# Surrogate-model predictions for real and hypothetical materials

We ran an ML model of a learned potential on amorphous Sb oxynitride with 12% N and found that its mass density (ρ) is 4.93 g/cm3.